compound, symmetry, system, method, remark, result
cobalt distannide/zinc selenide (110), -, -, ML-r²SCAN, -, interfacial energy 0.7 J m⁻²
GaAlO2, Ima2, "Ga and Al on each other's sites, charge: 0", ML-r²SCAN, -, swap energy ΔE_swap for two nearby atoms 1.5 eV
SbMo2, No. 227, -, ML-r²SCAN, -, direction-averaged coefficient of linear thermal expansion (CLTE) at 300 K 7 ×10⁻⁶ K⁻¹
C8H8N4O2S, No. 9, -, an ML model of an optimally tuned hybrid with spin-orbit coupling, -, estimated E_gap 5.2 eV
AgLiCs2S2 (1-21), No. 2, -, ML-r²SCAN, -, ionization potential 3.2 eV
Mg6Sn5P12, I-43m, -, ML-r²SCAN, -, bulk modulus K 57 GPa
SnMg3Ba9O14, No. 2, -, ML-r2SCAN+rVV10, -, bulk modulus K 83 GPa
amorphous Se63Bi21Si16 oxide, -, -, ML-r2SCAN with HSE06's shift, a learned potential made the glass; this method failed a lab check, estimated Tauc gap energy E_T 4.4 eV